Li2BeSe2 in Ibam / ML-DFT-r2SCAN / electronic permittivity by r2SCAN: 4.71
tetragonal HgAs2O4 in I41/a, No. 88 / ML-r²SCAN+U / mean linear thermal expansion at 300 K: 14.7 ppm/K
Ra2InPaO6 in P-3m1 / ML-DFT-r2SCAN / mean electron effective mass: 10.9 electron masses
RbCu2TaTe4 in Ama2, Mg on Cu's site / ML-r²SCAN+rVV10 with HSE06 band edges (remark: further charges may be stable) / transition level above valence band (+1/0): 1.18 eV
monoclinic AlLiSi2S3O3 in P21, No. 4 / ML-DFT-r2SCAN / mean lattice thermal conductivity with one isotope of each element at 300 K by the Boltzmann equation in r2SCAN: 5.1 W/(m K)
YSn3 in Pm-3m, (111) surface / ML-DFT-r2SCAN / work function: 3.95 eV
tetragonal AuBa2P in I41/amd, No. 141, 300 K / ML-r²SCAN+rVV10 / isotopically pure lattice thermal conductivity: 1.50 W/(m K)
orthorhombic WZn in Amm2, No. 38, neutral Zn vacancy defect, Zn-rich regime / ML-DFT-r2SCAN / formation energy: 1.21 eV
orthorhombic ScPt5Mn2 in Pbam, No. 55, (201) slab / ML-DFT-r2SCAN / surface energy: 1.80 J/m²
orthorhombic TiCaO3 in Cmcm, No. 63, substitutional N impurity at the O site, in the growth limit that most favours this defect / ML-r²SCAN with HSE06 band edges (remark: further charges may be stable) / formation energy with Fermi level in mid gap: 2.00 eV
monoclinic Sc5RbSe8 in C2/m, No. 12 / ML-r²SCAN+rVV10 and PBEsol+U / static dielectric constant: 21.4
VO(SeO3)F in P21 / ML-DFT-HSE06 / estimated band gap: 3.35 eV